Calculated results with some random noise added

approximate HSE06 predicts that a nearest-neighbor pair of a F atom at an interstitial site and a Mg atom occupying a Si site in α-quartz SiO2 in P3221 (remark: Mg_Si–F_i(-3) may not be converged; Mg_Si–F_i can rearrange into a lower defect; F_i can rearrange into a lower defect) has a binding energy (positive if they attract) (Fermi level at the conduction band's bottom) of -1.21 eV.